Estimated by a model fitted to DFT

[ML-predicted r²SCAN] anatase TiO₂ [I4₁/amd], migration of the nickel interstitial, q=+3: migration barrier = 0.82 eV
[estimated r²SCAN] diamond-cubic C [Fd3̄m], molybdenum–vacancy pair moving on the carbon sublattice, q=0: migration barrier = 8.97 eV
[ML-predicted r²SCAN] rutile GeO₂ [P4₂/mnm], migration of the bromine interstitial, q=-1: migration barrier = 0.44 eV
[ML-predicted HSE06] polar orthorhombic HfO₂ [Pca2₁], beryllium–vacancy pair moving on the hafnium sublattice, q=-6: migration barrier = 2.13 eV
[ML-HSE06] ordered crystalline InGaZnO₄ [P2/m], migration of the phosphorus interstitial, q=+1: migration barrier = 1.18 eV
[ML-estimated HSE06] zircon-type ZrSiO₄ [I4₁/amd], migration of the arsenic interstitial, q=+3: migration barrier = 1.29 eV
[surrogate r²SCAN] diamond-cubic Si [Fd3̄m], palladium–vacancy pair moving on the silicon sublattice, q=+2: migration barrier = 1.51 eV
[surrogate r²SCAN] Cu2O [Pn-3m], Au migration by the interstitial mechanism, cuprite, charge -1: migration barrier = 0.65 eV
[ML-estimated r²SCAN] 4H-SiC [P6₃mc], nickel–vacancy pair moving on the silicon sublattice, q=0: migration barrier = 4.53 eV
[estimated r²SCAN] zinc-blende GaSb [F4̄3m], tantalum–vacancy pair moving on the gallium sublattice, q=+1: migration barrier = 1.86 eV
[estimated HSE06] rhombohedral LaAlO₃ [R3̄c], migration of the antimony interstitial, q=+3: migration barrier = 1.73 eV
[ML-estimated r²SCAN] zinc-blende BAs [F4̄3m], migration of the antimony interstitial, q=+1: migration barrier = 1.72 eV
[estimated HSE06] InGaAs2 [P-4m2], Ti migration by the interstitial mechanism, ordered zinc-blende, charge 0: migration barrier = 1 eV
[estimated r²SCAN] bcc W [Im3̄m], lanthanum–vacancy pair moving on the tungsten sublattice: migration barrier = 2.26 eV
[surrogate r²SCAN] orthorhombic YF₃ [Pnma], migration of the gold interstitial, q=+3: migration barrier = 2.06 eV
[estimated r²SCAN] zinc-blende ZnS [F4̄3m], migration of the gallium interstitial, q=+1: migration barrier = 1 eV